Learned estimates of DFT results for materials that may not exist (not calculations).

We ran ML-r2SCAN+rVV10 with HSE06 band edges on Ni(001) on Si2N2O(010) (sinoite structure) and found that its n-type Schottky barrier height is 4.17 eV.
We ran ML-DFT (r2SCAN) on a-Si₀.₆₂Sc₀.₁₆Al₀.₁₅La₀.₀₇O₁.₂₉₄N₀.₃₄₄ (remark: a learned potential made the glass) and found that its energy of formation is -2.68 eV/atom.
We ran ML-r2SCAN+rVV10 on a Ta₂C(10-10) (P-3m1)/InGaAs₂(100) (P-4m2) [zincblende (110)] junction, lattice match 4 (remark: this method failed a lab check) and found that its interfacial work of separation is 3.01 J m-2.
We ran ML-DFT (r2SCAN) on the Pt host with Cr solute at T = 850 K and found that its ΔG_seg (bulk → GB) is 0.08 eV.